Compound & Space group & System & Method & Remark & Result \\
\hline
amorphous Ca53La32Zr15 & - & - & ML-r²SCAN & a learned potential made the glass & formation energy E$_{f}$ 0.15 eV atom⁻¹ \\
Al$_{2}$Ir$_{3}$Ru$_{2}$ZrHf$_{2}$BiSi & Imm2 & - & ML-r²SCAN & - & bulk modulus B$_{0}$ 196 GPa \\
Pt$_{5}$Si$_{2}$(100) & C2/m & - & ML-r²SCAN & - & work function Φ 5.09 eV \\
bilayer NbCaTe5 & - & - & ML-r2SCAN+rVV10 & this method failed a lab check & work of adhesion 0.361 J m-2 \\
monolayer PtSe2 on Cd(10-10) & - & - & ML-r2SCAN+rVV10 with HSE06 band edges & this method failed a lab check & electron barrier height 0.68 eV \\
CaSiO$_{3}$ & P2$_{1}$/c & - & ML-r²SCAN & - & lattice contribution to the thermal conductivity at 300 K (directional average, single isotope per element, r2SCAN + BTE) 3.8 W/m·K \\
Y5Ni6Pt6Pb3 & R3m & - & ML-r²SCAN & - & formation energy per atom -0.67 eV atom⁻¹ \\
BiMgBa$_{2}$Sb & Cmc2$_{1}$ & Na$_{Ba}$ center, at the allowed chemical potentials that minimize its formation energy & ML-r2SCAN+rVV10 with HSE06 band edges & further charges may be stable & midgap formation energy 0.65 eV \\
non-crystalline TaHfO$_{x}$N$_{y}$ (Ta:Hf = 65:35, O:N = 51:49) & - & - & ML-r2SCAN with HSE06's shift & a learned potential made the glass; this method failed a lab check & predicted Tauc gap 3.16 eV \\
ZnFe$_{2}$Se$_{4}$ & Fd$\bar{3}$m & - & ML-r²SCAN & - & predicted bandgap 0.00 eV \\
Cr$_{6}$S$_{11}$(2$\bar{1}$1) & P$\bar{1}$ & - & ML-r²SCAN & - & work function Φ 5.78 eV \\
In$_{2}$CoAs$_{3}$ & P6$_{3}$/mmc & - & ML-r2SCAN+rVV10 & - & formation energy per atom -0.10 eV atom⁻¹ \\